Values estimated by a neural network for materials that may not exist (not simulated directly).

Compound	Symmetry	Functional	Room-temperature resistivity [μΩ-cm]
Al15 Ni12 Sb5 Y8	No. 44	ML-r2SCAN	43.3
Fe3 Ge1 Zr2	No. 194	ML-PBEsol	47
Ge14 Si17 Zn1	No. 8	ML-PBEsol	41.9
C3 Gd2	No. 220	ML-PBEsol	133
Ge2 Zr3	No. 127	ML-PBEsol + spin-orbit coupling	43.4
MnAl7	Fm-3m	ML-PBEsol	12.2
Ag5 Ce2 Ho3 Sb10	No. 12	ML-r2SCAN	40.5
Y3Zn2PbB8	P-6m2	ML-r2SCAN	18.3
Ca4Th8IrN10	R-3m	ML-r2SCAN	51
Co1 Ge3 Y1	No. 65	ML-r2SCAN	45.6
Au1 C4 Ti6	No. 63	ML-PBEsol	36.8
La1 Mn2 Ni2	No. 38	ML-PBEsol	106
C1 Hf1	No. 225	ML-r2SCAN	13.9
Ge11 In5 Ni3 Sc2	No. 10	ML-r2SCAN	52
TiMnFeSi	F-43m	ML-PBEsol	61
Ni1 Si3 Sr1	No. 107	ML-r2SCAN	19.1
Au6 K1 Rb2 Sb9	No. 191	ML-r2SCAN	67
As1 B2 Fe2	No. 65	ML-PBEsol	30.9
N1 Sc4 Si2	No. 71	ML-r2SCAN	85
Ge4 S3 Sc8 Te1	No. 12	ML-r2SCAN	30.3
K1 Te3 Y4	No. 221	ML-PBEsol	54
Au4 Pd3 Zr1	No. 119	ML-r2SCAN	14.0
Ag6 Ga1 In6 Mg7 Sc3	No. 139	ML-r2SCAN	15.8
Te4 V1 Zr2	No. 12	ML-PBEsol	132
Ba1 Mg2 Rh1	No. 62	ML-r2SCAN	43.2
MnTh2N3	Immm	ML-r2SCAN	39.6
Al17 Mo4 Si3	No. 150	ML-PBEsol	25.6
Fe1 Rh2 Ta1	No. 123	ML-r2SCAN	14.3
Re3 Ti1	No. 221	ML-PBEsol + spin-orbit coupling	14.9
B5 C1 Ge1 N2 Zr4	No. 8	ML-r2SCAN	25.1
Fe4 Ge2 Tb1	No. 58	ML-PBEsol + spin-orbit coupling	55
CaHfRh2	P4/mmm	ML-r2SCAN	7.2